At the ML model of the study of adsorption in HSE06+D4 (starting from r2SCAN's structures) level, the (100) surface of C4H4Ag2O4S [#14] shows an adsorption energy of OH by HSE06+D4 of 1.54 eV.
At the ML-RPBE level, the (201) surface of Ni3Se4 [#65] shows an adsorption energy of OH by RPBE of 0.98 eV.
According to ML-r²SCAN, the (001) surface of Y2Te3 [#70] has an adsorption energy of F by r2SCAN of -0.77 eV.
At the ML model of the study of adsorption in HSE06 (starting from r2SCAN's structures) level, the (101) surface of Al2GeTe [#122] shows an adsorption energy of H by HSE06 of -0.36 eV.